Surrogate-model predictions

1. P21/m ZrSe3(001) on R-3m Sr3P2O8(0001): ML-r2SCAN+rVV10 W_sep 0.3 J/m^2
2. monoclinic MoO2 (100) grown on trigonal SnS2 (0001): ML-r2SCAN+rVV10 (remark: this method failed a lab check: work of separation) W_sep 0.47 J/m^2
3. tetragonal Zr3Te (110) grown on tetragonal VNi3 (101): ML-r2SCAN+rVV10 W_sep 4.9 J/m^2
4. Fm-3m MnO(100) on I4/mcm SrS2(001): ML-r2SCAN+rVV10 W_sep 0.71 J/m^2
5. Fdd2 Y3Ge5(001) on Pm-3m SrZrO3(100): ML-r2SCAN+rVV10 (remark: this method failed a lab check: work of separation) W_sep 1.18 J/m^2
6. cubic RuAl (100) grown on cubic LaAlO3 (110): ML-r2SCAN+rVV10 (remark: this method failed a lab check: work of separation) W_sep 1.9 J/m^2
7. hexagonal TiB2 (0001) grown on B1 KF (100): ML-r2SCAN+rVV10 (remark: this method failed a lab check: work of separation) W_sep 0.49 J/m^2
8. tetragonal NbAs (001) grown on tetragonal TaRu (101): ML-r2SCAN+rVV10 W_sep 4.59 J/m^2
9. Im-3m W(111) on P63/mmc Zn(0001): ML-r2SCAN+rVV10 W_sep 3.38 J/m^2
10. hexagonal Hf (10-11) grown on monoclinic CoGe (100): ML-r2SCAN+rVV10 W_sep 4.8 J/m^2
11. Fm-3m Ir(110) on R3c BiAlO3(11-20): ML-r2SCAN+rVV10 (remark: this method failed a lab check: work of separation) W_sep 2.28 J/m^2
12. hexagonal V2AlC (0001) grown on CrSi2-type NbGe2 (10-10): ML-r2SCAN+rVV10 W_sep 3.91 J/m^2
13. CoAl (110) in contact with SrO (001): ML-r2SCAN+rVV10 (remark: this method failed a lab check: a work of adhesion's change between two substrates) W_sep 0.92 J/m^2
14. orthorhombic PtSi (100) grown on tetragonal TaO2 (110): ML-r2SCAN+rVV10 W_sep 1.71 J/m^2
15. cubic ScSb (100) grown on monoclinic CuAl (001): ML-r2SCAN+rVV10 W_sep 2.08 J/m^2
16. CaF2-type NiSi2 (111) grown on cubic TiIr3 (100): ML-r2SCAN+rVV10 W_sep 4.59 J/m^2
17. Be (0001) in contact with TaN-ended ε-TaN-structured TaN (0001): ML-r2SCAN+rVV10 (remark: this method has passed no lab check, and failed one on pairs that react) W_sep 1.88 J/m^2
18. orthorhombic Nb2B3 (010) grown on tetragonal PbClF (001): ML-r2SCAN+rVV10 (remark: this method failed a lab check: work of separation) W_sep 1.19 J/m^2
19. Fm-3m Al(100) on Pnma LaScO3(100): ML-r2SCAN+rVV10 (remark: this method failed a lab check: work of separation) W_sep 1.28 J/m^2
20. Im-3m V(111) on Fm-3m MgO(100): ML-r2SCAN+rVV10 (remark: this method failed a lab check: work of separation) W_sep 1.62 J/m^2
21. Pm-3n V3Ge(100) on R-3m PtTe(0001): ML-r2SCAN+rVV10 W_sep 2.12 J/m^2
22. Pm-3m TmMg(100) on R-3m Sr2NI(11-20): ML-r2SCAN+rVV10 (remark: this method failed a lab check: work of separation) W_sep 1.22 J/m^2
23. orthorhombic Zn2SnO4 (101) [spinel (111)] grown on orthorhombic RuSb2 (010): ML-r2SCAN+rVV10 W_sep 0.87 J/m^2
24. tetragonal Cr5B3 (112) grown on fcc Cu (100): ML-r2SCAN+rVV10 W_sep 3.73 J/m^2
25. trigonal SrZn2P2 (0001) grown on B3 BeTe (111)A: ML-r2SCAN+rVV10 W_sep 0.96 J/m^2
26. full-Heusler Co2FeSi (100) grown on face-centered cubic Au (111): ML-r2SCAN+rVV10 W_sep 2.81 J/m^2
27. MgCu2-type ZrW2 (111) grown on tetragonal TiH2 (101): ML-r2SCAN+rVV10 W_sep 4.39 J/m^2
28. hexagonal MoP (10-10) grown on monoclinic Ni3Sn4 (100): ML-r2SCAN+rVV10 W_sep 2.58 J/m^2
29. orthorhombic Pd3Te2 (021) grown on hexagonal Ti (10-11): ML-r2SCAN+rVV10 W_sep 3.71 J/m^2
30. hexagonal BaAgP (0001) grown on rhombohedral CdCl2 (0001): ML-r2SCAN+rVV10 W_sep 0.41 J/m^2
31. Pm-3m NbIr3(111) on P-3m1 TiSe2(0001): ML-r2SCAN+rVV10 W_sep 1.61 J/m^2
32. cubic LaMg2 (111) grown on t-ZrO2 (101): ML-r2SCAN+rVV10 (remark: this method failed a lab check: work of separation) W_sep 1.43 J/m^2